C16H10BrNO3 (P-1) was studied in ML-hybrid DFT (HSE06), where its estimated band gap equals 3.03 eV.